Estimates for ideal, clean interfaces

crystal  method  remark  ideal work of separation (W_sep) [J/m²]
orthorhombic W2C(101) grown on orthorhombic K2S3(110)  ML-r²SCAN+rVV10  this method failed a lab check: work of separation  2.26
bcc Na(100) grown on tetragonal SrS2(112)  ML-r²SCAN+rVV10  this method failed a lab check: work of separation  1.41